Machine-learning estimates, not calculations

When the cubic LaSb(100)/tetragonal AgTaF6(001) interface is calculated with ML-predicted r2SCAN+rVV10 (remark: this method failed a lab check: work of separation), the interface separation energy is 1.01 J/m2.
When the rhombohedral PdCoO2(01-12)/tetragonal ZnGeP2(101) interface is calculated with ML-predicted r2SCAN+rVV10 (remark: this method failed a lab check: work of separation), the interface separation energy is 1.32 J/m2.
We ran ML-predicted r2SCAN+rVV10 on Fm-3m Pb(111) on C2/m Y2Si2O7(010) (remark: this method failed a lab check: work of separation) and found that its interface separation energy is 0.72 J/m2.
We ran ML-predicted r2SCAN+rVV10 on the orthorhombic Ge2ON2(110)/hexagonal K3P(0001) interface and found that its interface separation energy is 1.69 J/m2.
When P4/mbm YB4(001) on Pa-3 MgTe2(100) is calculated with ML-predicted r2SCAN+rVV10 (remark: this method failed a lab check: work of separation), the interface separation energy is 2.21 J/m2.
We ran ML-predicted r2SCAN+rVV10 on P63/m Nb3Se4(11-20) on Fm-3m Cu(110) and found that its interface separation energy is 1.3 J/m2.
When I4/mcm CuAl2(110) on R-3m Bi3Se4(0001) is calculated with ML-predicted r2SCAN+rVV10, the interface separation energy is 1.33 J/m2.
When the hexagonal PtSb(10-11)/tetragonal BaS3(100) interface is calculated with ML-predicted r2SCAN+rVV10 (remark: this method failed a lab check: work of separation), the interface separation energy is 0.92 J/m2.
We ran ML-predicted r2SCAN+rVV10 on Pnma TiB(001) on I4/mmm K2MgH4(001) (remark: this method failed a lab check: work of separation) and found that its interface separation energy is 1.05 J/m2.
We ran ML-predicted r2SCAN+rVV10 on Fm-3m Cu(100) on I4/mmm Th2N2Te(101) (remark: this method failed a lab check: work of separation) and found that its interface separation energy is 1.22 J/m2.
We ran ML-predicted r2SCAN+rVV10 on the tetragonal Sn(101)/monoclinic Ta6S(10-1) interface and found that its interface separation energy is 2.39 J/m2.
We ran ML-predicted r2SCAN+rVV10 on R-3m PtCoO2(01-12) on Fm-3m ThN(111) and found that its interface separation energy is 4.55 J/m2.
We ran ML-predicted r2SCAN+rVV10 on the cubic Ca(111)/L12 VRh3(111) interface and found that its interface separation energy is 2.7 J/m2.
We ran ML-predicted r2SCAN+rVV10 on the cubic PbF2(110)/cubic C(111) interface and found that its interface separation energy is 0.52 J/m2.
We ran ML-predicted r2SCAN+rVV10 on the orthorhombic Sr2Nb2O7(010)/orthorhombic SrHfO3(001) interface and found that its interface separation energy is 1.22 J/m2.
We ran ML-predicted r2SCAN+rVV10 on the cubic PbSe(110)/monoclinic Nb2O5(100) interface and found that its interface separation energy is 0.44 J/m2.
We ran ML-predicted r2SCAN+rVV10 on the orthorhombic Ti6Ge5(010)/hcp Er(0001) interface and found that its interface separation energy is 2.98 J/m2.
When Cmcm LaRh(010) on F-43m CuBr(100) is calculated with ML-predicted r2SCAN+rVV10 (remark: this method failed a lab check: work of separation), the interface separation energy is 1.7 J/m2.
When the tetragonal Hf3Te2(001)/hexagonal Ho(0001) interface is calculated with ML-predicted r2SCAN+rVV10, the interface separation energy is 1.48 J/m2.
We ran ML-predicted r2SCAN+rVV10 on the orthorhombic Si2N2O(010)/orthorhombic PbCl2(001) interface and found that its interface separation energy is 0.57 J/m2.
When the cubic CdTe(110)/cubic CsH(100) interface is calculated with ML-predicted r2SCAN+rVV10, the interface separation energy is 0.24 J/m2.
When P4/mmm FePt(001) on Fm-3m NbN(100) is calculated with ML-predicted r2SCAN+rVV10, the interface separation energy is 2.93 J/m2.
When Im-3m Li(110) on I4/mcm Nb5Si3(101) is calculated with ML-predicted r2SCAN+rVV10, the interface separation energy is 1.99 J/m2.
When Fm-3m Pb(111) on R-3m KBiS2(11-20) is calculated with ML-predicted r2SCAN+rVV10 (remark: this method failed a lab check: work of separation), the interface separation energy is 0.54 J/m2.